Estimates, from a fitted model

# ML-estimated total thermal conductivity [W/mK]; ML-estimated bulk modulus [GPa]; ML-estimated formation enthalpy [eV/atom]; ML-estimated highest optical mode frequency [cm⁻¹]
CGd$_{4}$N$_{4}$O$_{6}$Si$_{2}$ 2.85 130 -2.65 1490
BaCaFS$_{3}$Sb [P4/nmm] 0.88 36.9 -2.04 395
AgLiSe 1.02 49.7 -0.73 258
Ca2TiO4 3.25 139 -3.43 693
Na$_{2}$ZnH$_{6}$C$_{2}$O$_{9}$ 1.03 35.4 -1.44 3446
Na$_{2}$O$_{4}$PdZn 4.08 111 -1.41 565
GaGeS$_{3}$ 2.54 39.8 -0.68 431
MnSbSe3 1.47 33.9 -0.48 226
ordered As$_{2}$Se$_{1.5}$S$_{1.5}$ 1.44 15.8 -0.17 349
Mg$_{0.045}$Ag$_{0.5}$InTe$_{2}$Cu$_{0.405}$ 1.37 38.5 -0.32 208
FeNaOSe 3.86 40.4 -1.24 573
Ge$_{0.85}$Sn$_{0.15}$Sb$_{2}$Te$_{4}$ 0.69 33.8 -0.18 172
Al$_{2}$GeO$_{5}$ 8.5 155 -2.93 985
LiZnO [F-43m] 6.4 83 -1.61 503
Dy$_{3}$O$_{7}$Sb 1.73 164 -3.29 795
CsN$_{2}$Sb 3.95 36.0 0.07 969
O$_{2}$PbSn 3.03 31.0 -1.38 489
F$_{8}$GeLiNa$_{3}$ 1.82 43.3 -2.99 629
CdCs$_{2}$Ge$_{3}$Te$_{8}$ 0.488 15.1 -0.46 259
Ca2.858Sr0.1Mn0.003Fe0.099Sc1.94Si3O12 5.4 150 -3.52 966
NiSe$_{8}$Ta$_{2}$Zr 2.36 46.8 -0.92 284
FeSi1.77O0.23 7.6 178 -0.49 555
Ca$_{3}$InSb$_{3}$ 1.32 39.2 -0.91 219
Ag$_{2}$CaGeSe$_{4}$ 0.485 41.1 -0.72 291
Ba$_{9}$O$_{29}$W$_{7}$ 2.16 69 -2.87 852
NiSn2O5 11.3 185 -1.77 757
Si0.9Ge0.1O2 [P3221] 4.65 41.7 -3.03 1176
Ca$_{0.65}$Sr$_{0.35}$F$_{2}$ [Fm$\bar{3}$m] 4.13 75 -4.23 362
GdNi$_{6}$Tl$_{9}$ 15.7 85 -0.06 222
Cu$_{3}$NbZr$_{3.8}$Se$_{0.2}$ 11.8 116 -0.21 239
InSb$_{3}$Se$_{8}$Sn$_{2}$ 0.61 37.5 -0.39 214
B$_{7}$O$_{13}$Ta 5.5 55 -2.72 1614